Machine-learning estimates, not calculations

[surrogate r2SCAN] WC-type TaN, vacancy-assisted diffusion of substitutional indium on nitrogen sites: migration barrier = 5.22 eV
[surrogate HSE06] wurtzite BeO, beryllium-site silver adjacent to beryllium-site strontium: binding energy for Ag_Be× + Sr_Be× -> (Ag_Be-Sr_Be)× (positive = bound) = 0.56 eV